Machine-learned estimates follow: all values approximate what the named method would give, and none is a calculation or measurement. Some random noise has been added.

Modelling Sb on the Ge sublattice at the Os (hcp)/Ge(001) interface (remark: an idealized interface) with estimated r2SCAN, one finds that the segregation energy per atom (most stable interface position minus a position inside the semiconductor) is about -1.0 eV.
With the estimated HSE06 functional, the binding energy of the added interstitial for an extra Ni atom between lattice sites attached to a vacancy decorated with two Ga on adjacent substitutional sites in diamond-cubic Ge (Fd-3m) (remark: all defects neutral) works out to 2.6 eV.
Based on estimated HSE06, the Eb for neutral pair from neutral constituents (energy cost of separating the pair) for a Ni dopant on a B site paired with a Si dopant on a B site in BN (F-43m) is estimated at about 0.74 eV.
Note that the estimated HSE06 binding energy of the complex (neutral pair from neutral constituents, isolated defects minus complex) for Cd on Si's site next to Cr on Si's site in zinc-blende SiGe (F-43m, an ordered alloy) is 0.3 eV.
Property: pairing energy for neutral pair from neutral constituents (positive means attraction); system: a complex of sodium at an interstitial site and a substitutional chromium impurity at the gallium site (Na$_{\mathrm{i}}$–Cr$_{\mathrm{Ga}}$) in wurtzite gallium nitride; estimated HSE06 value: 0.39 eV.
Within the estimated HSE06 approximation, the interstitial detachment energy (cost of moving the added interstitial far from the cluster, all species neutral) for an interstitial Mo atom bound to a vacancy decorated with two Mg on adjacent substitutional sites in silicon (Si) takes the value about 2.1 eV.
Estimated binding energy for neutral defects (energy cost of separating the pair) for the Ta_Si–Ru_Si pair in zinc-blende SiGe (ordered alloy phase) (estimated HSE06): 1.1 eV.
With the estimated HSE06 functional, the complex binding energy (energy cost of separating the pair) for neutral defects for Fe on Y's site next to S on O's site in cubic Y2O3 (Ia-3) works out to about 1.67 eV.
Turning to the V_Si-Sc_Si associate in beta-Si₃N₄, the estimated HSE06 binding energy (positive if they attract) (between neutral defects) amounts to 2.9 eV.
Result for H on O's site next to interstitial Ru in theta-Al2O3 (C2/m), estimated HSE06 level, binding energy (positive if they attract) (between neutral defects): 3.8 eV.
Estimated r2SCAN | a layer of Ru(0001) on a substrate of TaB(111) with Ti at 9.8 atoms per nm² sandwiched between them (remark: not checked against measurements) | film-substrate work of separation (including relaxation, with the impurity remaining on the surface where it is more stable) | 4.5 J/m2
